{"compound": "N5 Na3 W2", "space_group": "I41", "method": "ML-r2SCAN", "magnetic moment [μB per atom]": 0.000}
{"compound": "Ca4 O11 Ti4", "space_group": "Amm2", "method": "ML-r2SCAN", "magnetic moment [μB per atom]": 0.004}
{"compound": "Sc6Al11", "space_group": "Amm2", "method": "ML-r2SCAN", "magnetic moment [μB per atom]": 0.001}
{"compound": "As2 Ca1 Ru2 Sc1", "space_group": "P-3m1", "method": "ML-r2SCAN+rVV10", "magnetic moment [μB per atom]": 0.000}
{"compound": "Bi4 O4 Se3", "space_group": "Cm", "method": "ML-r2SCAN", "magnetic moment [μB per atom]": 0.000}
{"compound": "Ag1 Cu1 O6 V2", "space_group": "C2/c", "method": "ML-r2SCAN", "magnetic moment [μB per atom]": 0.000}
{"compound": "C2 O6 Sn1", "space_group": "P42/mnm", "method": "ML-r2SCAN+rVV10", "magnetic moment [μB per atom]": 0.000}
{"compound": "Pd5 Si2 Y1", "space_group": "Ama2", "method": "ML-r2SCAN", "magnetic moment [μB per atom]": 0.000}
{"compound": "Ta1 Ti2 Zn2", "space_group": "I4/mmm", "method": "ML-r2SCAN", "magnetic moment [μB per atom]": 0.001}
{"compound": "La3 N1 Pt1 Te1", "space_group": "P21/m", "method": "ML-r2SCAN+rVV10", "magnetic moment [μB per atom]": 0.001}
{"compound": "Au4 O13 Pb4", "space_group": "F-43m", "method": "ML-r2SCAN", "magnetic moment [μB per atom]": 0.001}
{"compound": "Ba5 Mo2 O15 Ti2", "space_group": "P-1", "method": "ML-r2SCAN", "magnetic moment [μB per atom]": 0.000}